Estimated by a model fitted to DFT

Q: What does surrogate HSE06 give for As on O's site next to Cd on Zr's site in monoclinic ZrO2 (remark: shallow levels aren't counted)?
A: The charge transition level (-1/-3) below the conduction band minimum is 2.14 eV.

Task: estimate the estimated HSE06 result for the In_Ga-V_Ga pair in wurtzite GaN (space group P63mc).
Answer: complex binding energy for total charge +1 0.08 eV

Task: estimate the ML-HSE06 result for Re occupying one Ge site and As substituting for Ge side by side in germanium.
Answer: neutral complex dissociation energy 0.55 eV

Task: estimate the estimated r2SCAN result for Ca atom at an interstitial site, q = +2 in HfZrO4 (ordered ferroelectric).
Answer: migration barrier 2.01 eV